# ML estimates (not calculations)

According to ML-r2SCAN+rVV10, Fr2In2CoBr10 [R-3m] has an in-plane (ab) hole effective mass of 2.85 m0.
At the ML-DFT (r2SCAN) level, BaCo(GeO3)F2 [P63/m] shows an in-plane (ab) hole effective mass of 19.0 m0.
According to ML-DFT (r2SCAN), RbAgIrF6 [P-31c] has an in-plane (ab) hole effective mass of 13.6 m0.
According to ML-r2SCAN+U, KBaInF6 [P3m1] has an in-plane (ab) hole effective mass of 9.5 m0.
At the ML-DFT (r2SCAN) level, CdSnO2 [P3m1] shows an in-plane (ab) hole effective mass of 1.42 m0.
At the ML-DFT (r2SCAN) level, Cs3Ga2PH10 [R3m] shows an in-plane (ab) hole effective mass of 5.6 m0.
At the ML-DFT (r2SCAN) level, Bi2Zr3(PO4)6 [R3] shows an in-plane (ab) hole effective mass of 12.7 m0.
According to ML-DFT (r2SCAN), Be3Al2Sn2SiO12 [I4_1/acd] has an in-plane (ab) hole effective mass of 6.4 m0.
At the ML-DFT (r2SCAN) level, Ga2BP3O12 [P6_3/m] shows an in-plane (ab) hole effective mass of 16.4 m0.
According to ML-r2SCAN+rVV10, Sr2PoCl2 [P-3m1] has an in-plane (ab) hole effective mass of 0.74 m0.
According to ML-DFT (r2SCAN), Sr2H3Cl [P-3m1] has an in-plane (ab) hole effective mass of 0.234 m0.
At the ML-DFT (r2SCAN) level, CdCaO2 [P-4m2] shows an in-plane (ab) hole effective mass of 3.10 m0.